Machine-learning estimates, not calculations

Task: estimate the ML-predicted r2SCAN+rVV10 result for Pnma ZrPtGe(001) on P6/mmm ThIr5(10-10).
Answer: ideal work of separation 3.92 J/m²

Q: What does ML-predicted r2SCAN+rVV10 give for Pm-3n Nb3Sn(100) on Fd-3m LaRh2(100)?
A: The ideal work of separation is 4.3 J/m².

Task: estimate the ML-predicted r2SCAN+rVV10 result for Pa3̄ PdSb₂ (100)/P6/mmm SrPd₅ (0001).
Answer: ideal work of separation 2.68 J/m²

Q: What does ML-predicted r2SCAN+rVV10 give for R3m NiS(10-11) on I4/mcm Nb5Si3(101)?
A: The ideal work of separation is 3.19 J/m².

Task: estimate the ML-predicted r2SCAN+rVV10 result for Immm Nb3B4(001) on P42/mnm MgH2(110) (remark: this method failed a lab check: work of separation).
Answer: ideal work of separation 2.79 J/m²

Task: estimate the ML-predicted r2SCAN+rVV10 result for Fd3̄m NdMg₂ (111)/Pm3̄n Mo₃Si (111).
Answer: ideal work of separation 3.22 J/m²

Task: estimate the ML-predicted r2SCAN+rVV10 result for a film of Au (001) on ZrO₂ (001) (baddeleyite structure) (remark: this method failed a lab check: a work of adhesion's change between two substrates).
Answer: ideal work of separation 0.86 J/m²

Task: estimate the ML-predicted r2SCAN+rVV10 result for Immm Na₂PtO₂ (011)/I4/mmm Pr₂O₂Te (101).
Answer: ideal work of separation 1.04 J/m²

Q: What does ML-predicted r2SCAN+rVV10 give for R3m ZrCl₂ (0001)/Pm3̄m BaSnO₃ (110)?
A: The ideal work of separation is 0.38 J/m².

Task: estimate the ML-predicted r2SCAN+rVV10 result for P4/mmm FePt (001)/P4̄3m Cu₃NbS₄ (100) (remark: this method failed a lab check: work of separation).
Answer: ideal work of separation 2.44 J/m²

Q: What does ML-predicted r2SCAN+rVV10 give for P63/mmc Hf(0001) on P-421m AgYTe2(100) (remark: this method failed a lab check: work of separation)?
A: The ideal work of separation is 2.11 J/m².

Q: What does ML-predicted r2SCAN+rVV10 give for P6₃/mmc Ti₂GaC (0001)/Cmc2₁ K₂Se₃ (010) (remark: this method failed a lab check: work of separation)?
A: The ideal work of separation is 3.55 J/m².

Task: estimate the ML-predicted r2SCAN+rVV10 result for Fm3̄m LiBr (110)/Immm Sr₂PdO₃ (001).
Answer: ideal work of separation 0.6 J/m²

Task: estimate the ML-predicted r2SCAN+rVV10 result for P41212 Ti5Si4(001) on P-3m1 Sm2O2S(0001) (remark: this method failed a lab check: work of separation).
Answer: ideal work of separation 1.9 J/m²

Q: What does ML-predicted r2SCAN+rVV10 give for R3m MoS2(0001) on Fm-3m SnF3(111)?
A: The ideal work of separation is 0.16 J/m².

Task: estimate the ML-predicted r2SCAN+rVV10 result for Fm-3m TaC(100) on Cmc21 K2S3(010) (remark: this method failed a lab check: work of separation).
Answer: ideal work of separation 1.04 J/m²

Task: estimate the ML-predicted r2SCAN+rVV10 result for a film of TiN (001) on HfO₂ (001) (tetragonal zirconia structure) (remark: this method failed a lab check: a work of adhesion's change between two substrates).
Answer: ideal work of separation 1.02 J/m²

Task: estimate the ML-predicted r2SCAN+rVV10 result for Pm-3m CoGa(110) on R3m KNO3(11-20) (remark: this method failed a lab check: work of separation).
Answer: ideal work of separation 0.53 J/m²

Q: What does ML-predicted r2SCAN+rVV10 give for Pm3̄m Fe₄N (111)/Cmcm CaAg (010)?
A: The ideal work of separation is 2.18 J/m².

Q: What does ML-predicted r2SCAN+rVV10 give for I4/mmm WSi2(110) on Cmmm Ta5B6(010)?
A: The ideal work of separation is 5 J/m².

Task: estimate the ML-predicted r2SCAN+rVV10 result for Pnma SrHfO₃ (001)/Imma BaPbO₃ (001).
Answer: ideal work of separation 2.77 J/m²

Q: What does ML-predicted r2SCAN+rVV10 give for P4/nmm BaHI (001)/I4/mmm Ca₄Bi₂O (001)?
A: The ideal work of separation is 0.46 J/m².

Q: What does ML-predicted r2SCAN+rVV10 give for P6/mmm SrAg₅ (112̄1)/P2₁/m TiS₃ (101̄) (remark: this method failed a lab check: work of separation)?
A: The ideal work of separation is 1.15 J/m².

Q: What does ML-predicted r2SCAN+rVV10 give for Cmce P (010)/Fm3̄m SrS (100)?
A: The ideal work of separation is 0.51 J/m².

Q: What does ML-predicted r2SCAN+rVV10 give for Pm3̄m Pd₃Sn (100)/I4/mmm BaO₂ (001) (remark: this method failed a lab check: work of separation)?
A: The ideal work of separation is 0.93 J/m².

Q: What does ML-predicted r2SCAN+rVV10 give for Fm-3m Co(100) on Fm-3m K2SnCl6(100) (remark: this method failed a lab check: work of separation)?
A: The ideal work of separation is 0.39 J/m².

Task: estimate the ML-predicted r2SCAN+rVV10 result for Fm3̄m Pb (100)/Cmcm LaRh (010).
Answer: ideal work of separation 1.62 J/m²

Q: What does ML-predicted r2SCAN+rVV10 give for P3̄m1 CaMg₂N₂ (101̄1)/C2/c SrSiO₃ (101̄)?
A: The ideal work of separation is 0.65 J/m².

Q: What does ML-predicted r2SCAN+rVV10 give for P4/mmm BaNb₇O₉ (001)/I4̄ ZnIn₂Te₄ (001) (remark: this method failed a lab check: work of separation)?
A: The ideal work of separation is 1.07 J/m².

Task: estimate the ML-predicted r2SCAN+rVV10 result for Pnnm CuSe₂ (001)/Pa3̄ PdSb₂ (100).
Answer: ideal work of separation 0.95 J/m²

Q: What does ML-predicted r2SCAN+rVV10 give for P3̄m1 NiTe₂ (0001)/C2/m Nb₂Se (001)?
A: The ideal work of separation is 0.8 J/m².

Task: estimate the ML-predicted r2SCAN+rVV10 result for P4̄3m Cu₃TaSe₄ (110)/Cmc2₁ Sr₂Nb₂O₇ (010).
Answer: ideal work of separation 0.65 J/m²